Output of a DFT surrogate for materials that may not exist (not simulated directly):

| compound | symmetry | case | functional | remark | ε(0/-) − E<sub>v</sub> [eV] |
|---|---|---|---|---|---|
| monoclinic ordered CaSe<sub>0.2</sub>S<sub>0.8</sub> | C2/m, #12 | Li<sub>Ca</sub> | ML-r2SCAN with HSE06 band edges | further charges may be stable | 0.45 |
| Cu3PS4 | Pmn21 | Zn on Cu's site | ML-r2SCAN with HSE06 band edges | further charges may be stable | 1.80 |
| BaCa(CO3)2 | P21/m | Cl on O's site | ML-hybrid DFT (HSE06) | further charges may be stable | 3.59 |
| tetragonal ZnGa<sub>2</sub>SiAs<sub>4</sub> | I-42m, #121 | Mn<sub>Zn</sub> | ML-hybrid DFT (HSE06) | further charges may be stable | 1.62 |
| cubic nitrogen | Fd-3m, #227 | C<sub>N</sub> | ML-r2SCAN with HSE06 band edges | further charges may be stable | 3.12 |
| triclinic Ba(AsF<sub>6</sub>)F | P-1, #2 | K<sub>Ba</sub> | ML-r2SCAN with HSE06 band edges | further charges may be stable | 2.02 |
| monoclinic AgBi<sub>2</sub>Se<sub>3</sub>Cl | P2<sub>1</sub>/m, #11 | P<sub>Se</sub> | ML-r2SCAN+rVV10 with HSE06 band edges | further charges may be stable | 0.01 |
| orthorhombic germanium | Cmce, #64 | V<sub>Ge</sub> | ML-hybrid DFT (HSE06) | further charges may be stable | 0.13 |
| tetragonal LiBeP (lithium beryllium phosphide) | P4<sub>2</sub>/n, #86 | C<sub>P</sub> | ML-r2SCAN with HSE06 band edges | further charges may be stable | 0.11 |
| monoclinic Al<sub>4</sub>SnSe<sub>7</sub> (aluminum tin selenide) | Pc, #7 | Mg<sub>Al</sub> | ML-r2SCAN+rVV10 with HSE06 band edges | further charges may be stable | 0.76 |
| monoclinic BaGe<sub>2</sub>O<sub>3</sub> | C2/c, #15 | In<sub>Ge</sub> | ML-hybrid DFT (HSE06) | further charges may be stable | 0.89 |
| orthorhombic ordered BaTe<sub>0.5</sub>Se<sub>2.5</sub> | Cmm2, #35 | Na<sub>Ba</sub> | ML-r2SCAN+rVV10 with HSE06 band edges | further charges may be stable | 0.13 |
| tetragonal AsPO<sub>3</sub> | P4/nnc, #126 | O<sub>P</sub> | ML-hybrid DFT (HSE06) | further charges may be stable | 2.07 |
| monoclinic Ca<sub>3</sub>ZrSi<sub>2</sub>O<sub>9</sub> | P2<sub>1</sub>/c, #14 | Ba<sub>Ca</sub> | ML-r2SCAN with HSE06 band edges | further charges may be stable | 6.03 |
| orthorhombic La<sub>2</sub>TiO<sub>5</sub> | - | Al<sub>Ti</sub> | ML-r2SCAN with HSE06 band edges | further charges may be stable | 1.18 |
| rhombohedral Na<sub>2</sub>LiAl<sub>3</sub>F<sub>12</sub> (sodium lithium aluminum fluoride) | R-3m, #166 | F<sub>i</sub> | ML-r2SCAN with HSE06 band edges | further charges may be stable | 3.19 |